Output of a DFT surrogate for possibly hypothetical materials (not calculations)

Task: estimate the ML-r2SCAN+rVV10 with HSE06 band edges result for a film of pyrite-type RuTe₂(100) on cubic SnTe(100).
Answer: valence band offset ΔEv (positive if lower in SnTe) -1.22 eV